Surrogate-model predictions

α-Al2O3, Al–Nb defect pair (Al_i–Nb_Al) | surrogate HSE06 hybrid DFT | Eb (neutral defects, > 0 is attractive) 3.6 eV
zincblende GaP, interstitial Pt (Pt_i) diffusion, charge state 0 | surrogate HSE06 hybrid DFT | migration barrier 0.67 eV
Ge-I, Sb–C defect pair (Sb_Ge–C_Ge) | ML-predicted HSE06 hybrid DFT | Eb ((C_Ge–Sb_Ge)^{-1} from C_Ge^{0} + Sb_Ge^{+1} + 2 e⁻, > 0 is attractive) 0.13 eV
zinc-blende ZnSe [F-43m], Zr on Zn's site next to interstitial H | surrogate HSE06 hybrid DFT | Eb (Fermi energy at mid-gap, > 0 is attractive) 0.49 eV
zincblende BAs, interstitial Se (Se_i) diffusion, charge state 0 | estimated r2SCAN meta-GGA | migration barrier 1.62 eV
alpha-quartz SiO2, Fe–Cu defect pair (Fe_i–Cu_i) | estimated HSE06 hybrid DFT | Eb ((Cu_i–Fe_i)^{+3} from Cu_i^{+1} + Fe_i^{+2}, > 0 is attractive) -1.52 eV
SiC [F-43m], W migration by the vacancy mechanism, 3C, on C's site, paired with a vacancy of C, charge -1 | estimated HSE06 hybrid DFT | migration barrier 4.38 eV
WC-type TaN, vacancy-assisted diffusion of substitutional Ge on N sites | ML-r2SCAN meta-GGA | migration barrier 5.19 eV
rutile SnO2 [P42/mnm], Si–C defect pair (Si_Sn–C_O) | ML-HSE06 hybrid DFT | Eb ((C_O–Si_Sn)^{+6} from C_O^{+6} + Si_Sn^{0}, > 0 is attractive) 1.88 eV
monoclinic HfO2 [P21/c], I on O's site next to W on Hf's site | surrogate HSE06 hybrid DFT (remark: shallow levels aren't counted) | charge-state transition level (0/+1) referenced to the VBM 4.19 eV
wurtzite GaN, interstitial vanadium atom neighboring C replacing Ga | ML-predicted HSE06 hybrid DFT (remark: shallow levels aren't counted) | charge-state transition level (+1/+2) referenced to the VBM 2.47 eV
ZnGaInO4 [P2/m], Sn–As defect pair (Sn_Ga–As_O), long-range-ordered alloy | estimated HSE06 hybrid DFT | Eb ((As_O–Sn_Ga)^{+1} from As_O^{0} + Sn_Ga^{+1}, > 0 is attractive) 0.11 eV
beta-Ga2O3 [C2/m], Ni–N defect pair (Ni_i–N_i) | ML-estimated HSE06 hybrid DFT | Eb ((N_i–Ni_i)^{+3} from N_i^{+1} + Ni_i^{+2}, > 0 is attractive) -0.5 eV
zincblende InP [F-43m], Se–Na defect pair (Se_P–Na_In) | ML-HSE06 hybrid DFT | Eb ((Na_In–Se_P)^{-1} from Na_In^{-2} + Se_P^{+1}, > 0 is attractive) 1.01 eV
monoclinic ZrO2 [P21/c], La on Zr's site next to W on Zr's site | ML-estimated HSE06 hybrid DFT | Eb ((La_Zr–W_Zr)^{-1} from La_Zr^{-1} + W_Zr^{0}, > 0 is attractive) 0.18 eV
CuAu-I ordered InGaAs2 [P-4m2], Ta on Ga's site next to Te on As's site, an ordered alloy | surrogate HSE06 hybrid DFT | Eb ((Ta_Ga–Te_As)^{+2} from Ta_Ga^{+1} + Te_As^{+1}, > 0 is attractive) -0.22 eV